Predictions of a model fitted to DFT for materials that may not exist:

compound	symmetry	case	method	result
CeThAl	P63/mmc	-	ML-DFT-PBEsol	modulus of rigidity 32 GPa
PrIr4Ga	P-6m2	-	ML-DFT-r2SCAN	modulus of rigidity 90 GPa
Rh	Fm-3m	dilute Hf solute	ML-DFT-r2SCAN	heat of solution ΔH_sol from the pure element -2.6 eV
Rb2Y3BO4N2	R-3m, no. 166	-	ML-DFT-r2SCAN	valence-band hole effective mass 2.6 mₑ